Rough figures, taken from calculations and perturbed at random

compound & case & functional & result \\
\hline
wurtzite AlN & Hf replacing an Al atom paired with O substituting for N & approximate HSE06 & complex binding energy with E_F at the valence band's top -0.39 eV \\
polar orthorhombic HfO2 & Sr substituting for Hf in the first coordination shell of Zr occupying one Hf site & approximate HSE06 & binding energy with the Fermi level at mid-gap 0.37 eV \\